Estimates from a network trained on simulations for real and hypothetical materials (not simulated directly).

Cu4 Mg1 Zn1 (space group No. 216) by ML-DFT (r2SCAN) → B 117 GPa
In1 Ir1 La3 O5 (space group No. 1) by ML-DFT (r2SCAN) → B 89 GPa